Rough figures, taken from calculations and perturbed at random

[approximate HSE06] periclase (MgO), Na on Mg's site: ε(0/-1) referenced to the valence band edge = -0.01 eV
[approximate HSE06] wurtzite BeO, nearest-neighbor pair of a H atom at an interstitial site and a H interstitial: complex binding energy, H_i(+1) + H_i(+1) → H_i–H_i(+2) = -0.54 eV
[approximate r2SCAN] La2O3, interstitially diffusing Ge, q = 0, hexagonal (remark: The lowest form's or the saddle's largest moves, in the smaller cell and then in HSE06, add up to over 0.8 Å, so HSE06's value is less sure): energy barrier for diffusion (excluding formation) (within the (0 0 1) plane) = 1.28 eV
[approximate HSE06] β-Ga2O3 in C2/m, complex of tin in place of one gallium atom and a vacant oxygen site: reaction energy gain for Sn_Ga(+1) + v_O(0) → Sn_Ga–v_O(+1) = 0.19 eV
[approximate HSE06] anatase TiO2, one N atom in place of a host O atom paired with the Mg-on-Ti substitution at nearest-neighbour distance: neutral-state association energy = 3 eV
[approximate HSE06] C in Fd-3m, silicon migration by the vacancy mechanism, diamond-cubic, on C's site, paired with a vacancy of C, charge -2: hopping barrier for long-range diffusion (in all three dimensions) = 8.46 eV
[approximate HSE06] corundum (Al2O3), nearest-neighbour configuration of the Ge-on-Al substitution and substitutional Zn on the Al site (remark: some electrons of Ge_Al–Zn_Al(-4) may be the host's own; Ge_Al–Zn_Al(-4) may not be converged; some electrons of Ge_Al(-3) may be the host's own): binding energy (positive if they attract) (Ge_Al(-3) + Zn_Al(-1) → Ge_Al–Zn_Al(-4)) = -1.33 eV
[approximate HSE06] 4H-SiC, nearest-neighbor pair of interstitial H and Cl replacing a C atom (remark: Cl_C–H_i(+4) may not be converged): location of ε(+4/+2) above the valence band edge = -0.08 eV
[approximate HSE06] diamond-cubic Ge, Ga substituting for Ge paired with substitutional In on the Ge sublattice: defect-pair binding energy for Ga_Ge(-1) + In_Ge(-1) → Ga_Ge–In_Ge(-2) = -0.71 eV
[approximate r2SCAN] HfZrO4 in Pc, interstitial C diffusion, ordered ferroelectric, charge -2: migration barrier (along [1 0 0]) = 1.29 eV
[approximate r2SCAN] GaAs in F-43m, Ca(Ga) diffusing via V(Ga) carrying total charge -4, zinc-blende (remark: The guest and the vacancy have formal charges of one sign, so they may repel, and be kept together only by the definition; The r2SCAN search in 216 sites also met a path whose top is at only about 1.9 eV; The lowest form's or the saddle's largest moves, in the smaller cell and then in HSE06, add up to over 0.8 Å, so HSE06's value is less sure): kinetic barrier to long-range diffusion (in all three dimensions) = 2.15 eV
[approximate HSE06] zinc-blende InP in F-43m, Sn substituting for In and one P atom in place of a host In atom on neighbouring sites: complex binding energy, P_In(+2) + Sn_In(+1) → P_In–Sn_In(+3) = -0.42 eV
[approximate r2SCAN] Cu2O in Pn-3m, migration of interstitial iron, cuprite, charge +1, unpaired electrons: 3 (remark: The search reached its limit of time before it had tried every likely hop, so a lower path is likelier than usual; The lowest form's or the saddle's largest moves, in the smaller cell and then in HSE06, add up to over 0.8 Å, so HSE06's value is less sure): long-range migration barrier (in all three dimensions) = 0.34 eV
[approximate HSE06] β-Si3N4, substitutional P on the Si site with one O atom in an interstitial position as its nearest neighbour: binding energy at E_F = the valence band's top = -0.05 eV
[approximate HSE06] monoclinic HfO2 in P21/c, Sc at a Hf site next to Ti replacing a Hf atom (remark: the host may rearrange around Sc_Hf(+1)): energy released by the reaction Sc_Hf(+1) + Ti_Hf(+1) → Sc_Hf–Ti_Hf(+2) = -0.08 eV
[approximate HSE06] baddeleyite (ZrO2), Al-on-Zr substitution directly beside Ca substituting for Zr (remark: the host may rearrange around Al_Zr–Ca_Zr(0); the host may rearrange around Ca_Zr(0)): binding energy in the neutral charge state = 0.74 eV